Li2HgI4 (space group I-4), (110) surface, from the bulk band edges / ML-r2SCAN+rVV10 / E_vac − E_VBM: 6.77 eV